Surrogate-model predictions

diamond cubic Si, In–Ag complex (In_Si–Ag_Si)
functional: surrogate DFT-HSE06
pair binding energy (neutral defects, > 0 is attractive): 1.4 eV

ZnGaInO₄ (P2/m, no. 10), Si–La complex (Si_In–La_In), ordered alloy phase
functional: estimated DFT-HSE06
pair binding energy (neutral defects, > 0 is attractive): 0.28 eV